Learned estimates of DFT results for known or invented materials (not simulated directly).

[ML-DD-RSH-CAM] BaHf(VO4)2 (space group C2/m, #12), Nb_Hf defect (remark: further charges may be stable): transition level ε(1+/0) measured from the VBM = 4.27 eV
[ML-r2SCAN] Si(110)–BeCu interface: interface energy = 1.10 J m-2
[ML-r2SCAN] Sc3TiC4 (space group Immm, #71): plasma frequency ωp = 3.09 eV
[ML-r2SCAN] Rb2TiO3 (space group Cmcm, #63): effective hole mass = 2.99 m_e
[ML-r2SCAN] Sc5B4N3 (space group P-3m1), (0001) surface: work function = 4.42 eV
[ML-r2SCAN] TaPdZn2 (space group P4/mmm), (110) surface: work function = 4.54 eV
[ML-r2SCAN] amorphous SiO2/HfO2 with a mixed-oxide dipole layer (75% Ac, 25% Be) (remark: a learned potential made the glass; this method failed a lab check; the HfO2 is largely crystalline): ΔVth = -0.493 V
[ML-HSE06] Tl2PF5 (space group Cmcm, #63): predicted band gap = 4.17 eV
[ML-HSE06] Sr3Y2UN6 (space group C2/m, #12): predicted band gap = 2.28 eV
[ML-r2SCAN+rVV10 with HSE06 band edges] InSbSe (space group Pm), N on Se's site, in the growth that favours it most (remark: further charges may be stable): formation energy (EF = Eg/2) = 2.33 eV
[ML-r2SCAN] NbC on AlN(0001): interface energy = 1.57 J m-2
[ML-r2SCAN+rVV10] AuBr (2L) (remark: this method failed a lab check): ideal work of separation = 0.255 J m-2
[ML-r2SCAN+rVV10] amorphous Hf65Te21Si7Zr7 oxide (remark: a learned potential made the glass): elastic modulus (E) = 107 GPa
[ML-HSE06+D3] RbBr (space group Pnma, #62): predicted band gap = 5.46 eV
[ML-r2SCAN] SrAl2GeN4 (space group P2_1, #4): predicted band gap = 3.53 eV
[ML-r2SCAN+rVV10] Li8CaEu7Br24 (space group Pm-3m, #221) (remark: without LO-TO splitting): highest-frequency Γ mode without LO–TO splitting = 301 cm^-1